Estimates, from a fitted model

# ML-estimated thermal conductivity [W m⁻¹ K⁻¹]
BaTi2PbO6: 2.3
FeSnTe3: 1.5
TcYb3O8 (P213, no. 198): 2.7
Er3Nb2Cd4B3O18: 1.6
Ca2RuSe4: 1.2
CeFe4Si12: 7.5
CsY0.5Lu0.5F4: 1.6
SrFeP: 4.3
Nb2PtSe7: 3.4
La0.1Ce0.9O1.885: 7.9
KRbS2: 1.0
Y0.95Nd0.05LaO4: 2.7
Ca4ErCo3S10: 1.5
SrLi2SnSe4: 1.4
Sr0.25Ca0.754Mg0.982Fe0.011Mn0.003C2O6: 4.2
La5NbO18Zr4: 1.5
WC4O4F6: 1.7
Cr2V0.05Fe0.95Se4 (C2/m): 2.3
P2Pt0.05Pd2.95S8 (P-3m1, no. 164): 3.2
Rb3AlAs2: 0.9
Rb4Sn9: 1.0
Cd3HgTe4: 1.3
V2PdS6: 13
RbY(CrO4)2: 2.9